Estimates for ideal, clean interfaces

- cubic ScPd<sub>3</sub> (111)/CaCu5-type YCo<sub>5</sub> (0001) interface: estimated r2SCAN+rVV10 work of separation 3.79 J/m²
- L12 ThRh<sub>3</sub> (100)/tetragonal InGaP<sub>2</sub> (100) [zincblende (110)] interface: estimated r2SCAN+rVV10 (remark: this method failed a lab check: work of separation) work of separation 4.22 J/m²
- Im-3m Ta(100) on Cmce KO(110): estimated r2SCAN+rVV10 (remark: this method failed a lab check: work of separation) work of separation 2.02 J/m²
- fcc Au (110)/bcc Mo (100) interface: estimated r2SCAN+rVV10 work of separation 3.79 J/m²
- hexagonal Y<sub>5</sub>Ge<sub>3</sub> (10-10)/antifluorite Na<sub>2</sub>Te (110) interface: estimated r2SCAN+rVV10 (remark: this method failed a lab check: work of separation) work of separation 1.02 J/m²
- tetragonal CoPt (001)/tetragonal AgGaS<sub>2</sub> (110) interface: estimated r2SCAN+rVV10 (remark: this method failed a lab check: work of separation) work of separation 2.53 J/m²
- cubic V<sub>3</sub>Sn (100)/tetragonal Ca<sub>4</sub>As<sub>2</sub>O (001) interface: estimated r2SCAN+rVV10 (remark: this method failed a lab check: work of separation) work of separation 1.37 J/m²
- cubic NbC (100)/trigonal Ta<sub>2</sub>C (0001) interface: estimated r2SCAN+rVV10 work of separation 4.29 J/m²
- tetragonal TiGa<sub>3</sub> (001)/tetragonal Cr<sub>5</sub>B<sub>3</sub> (001) interface: estimated r2SCAN+rVV10 work of separation 5.58 J/m²
- R-3m KLaTe2(0001) on Fm-3m PbTe(111): estimated r2SCAN+rVV10 work of separation 0.84 J/m²
- Fm-3m InTe(110) on Ccce AuSn4(001): estimated r2SCAN+rVV10 work of separation 0.7 J/m²
- Pm-3m RuAl(100) on Pmn21 Te2SO7(010): estimated r2SCAN+rVV10 (remark: this method failed a lab check: work of separation) work of separation 1 J/m²
- P63cm GdInO3(10-10) on F-43m ScPtSb(100): estimated r2SCAN+rVV10 work of separation 1.86 J/m²
- Fm-3m GeTe(100) on P63/mmc BaAgP(10-10): estimated r2SCAN+rVV10 work of separation 0.72 J/m²
- monoclinic Gd<sub>3</sub>BiO<sub>3</sub> (100)/tetragonal Sr<sub>2</sub>ZnN<sub>2</sub> (001) interface: estimated r2SCAN+rVV10 work of separation 1 J/m²
- rock-salt KF (100)/M'-GdTaO<sub>4</sub> (001) interface: estimated r2SCAN+rVV10 work of separation 0.94 J/m²
- orthorhombic Sr<sub>3</sub>P<sub>4</sub> (100)/orthorhombic LaYO<sub>3</sub> (100) interface: estimated r2SCAN+rVV10 work of separation 1.33 J/m²
- hexagonal Nb<sub>5</sub>N<sub>6</sub> (0001)/cubic Ge (111) interface: estimated r2SCAN+rVV10 (remark: this method failed a lab check: work of separation) work of separation 2.17 J/m²
- cubic AlSb (111)B/cubic GeTe (111) interface: estimated r2SCAN+rVV10 work of separation 0.94 J/m²
- cubic LaPb<sub>3</sub> (110)/hexagonal YB<sub>2</sub> (11-20) interface: estimated r2SCAN+rVV10 work of separation 1.78 J/m²
- P6/mmm HfB2(0001) on I-4 Zr3Te(110): estimated r2SCAN+rVV10 work of separation 7.16 J/m²
- tetragonal Ni<sub>3</sub>P (101)/chalcopyrite MgGeP<sub>2</sub> (110) interface: estimated r2SCAN+rVV10 (remark: this method failed a lab check: work of separation) work of separation 2.18 J/m²
- P63/mmc Cd(0001) on P63/m Si3N4(10-10): estimated r2SCAN+rVV10 (remark: this method failed a lab check: work of separation) work of separation 1.4 J/m²
- hexagonal Mg (10-10)/bcc Cs (110) interface: estimated r2SCAN+rVV10 work of separation 0.57 J/m²